Estimated by a model fitted to DFT

C-type Y₂O₃, Fe–Sn defect pair (Feᵢ–Sn_Y)
functional: estimated HSE06
remark: shallow levels aren't counted
triple donor level (3+/2+) below Ec: 3.73 eV

InGaZnO4 (space group P2/m), Na on Zn's site next to Sn on In's site, an ordered alloy
functional: surrogate HSE06
E_bind for neutral pair from neutral constituents (isolated defects minus complex): 2.96 eV

Co (space group P6₃/mmc), Co-vacancy-assisted migration of Co-site Sr, hcp
functional: surrogate r2SCAN
migration barrier: 1.55 eV

zinc-blende GaP (space group F-43m), interstitial Cu next to interstitial Li
functional: estimated HSE06
E_bind for Cuᵢ[+] + Liᵢ[+] ⇌ (Cuᵢ–Liᵢ)[2+] (isolated defects minus complex): -0.16 eV

2H-MoS₂, N–B defect pair (Nᵢ–B_Mo)
functional: ML-estimated HSE06
remark: shallow levels aren't counted
acceptor level (0/-) above Ev: 0.5 eV

sapphire (Al₂O₃), Zn–Fe defect pair (Zn_Al–Fe_Al)
functional: estimated HSE06
E_bind for Fe_Al[+] + Zn_Al[-] ⇌ (Fe_Al–Zn_Al)[0] (isolated defects minus complex): 0.69 eV

monoclinic HfO₂ (space group P2₁/c), F–Li defect pair (Fᵢ–Li_Hf)
functional: ML-HSE06
E_bind for Li_Hf[-] + Fᵢ[-] ⇌ (Li_Hf–Fᵢ)[2-] (isolated defects minus complex): 1.5 eV

4H-SiC (space group P63mc), Al on Si's site next to interstitial Cu
functional: ML-estimated HSE06
E_bind for neutral pair from neutral constituents (isolated defects minus complex): 3.41 eV

monoclinic ZrO₂ (space group P2₁/c), Cl–Al defect pair (Clᵢ–Al_Zr)
functional: estimated HSE06
E_bind for Al_Zr[-] + Clᵢ[+] ⇌ (Al_Zr–Clᵢ)[0] (isolated defects minus complex): 1.19 eV

SnO (space group P4/nmm), Hf migration by the interstitial mechanism, tetragonal, charge +2
functional: estimated HSE06
migration barrier: 1.31 eV

ZB GaAs, Si–F defect pair (Si_Ga–F_As)
functional: ML-HSE06
E_bind for F_As[0] + Si_Ga[+] ⇌ (F_As–Si_Ga)[+] (isolated defects minus complex): 0.58 eV

alpha-quartz SiO₂ (space group P3₂21), Y–Mg defect pair (Y_Si–Mg_Si)
functional: estimated HSE06
E_bind for EF at the CBM (isolated defects minus complex): -1.79 eV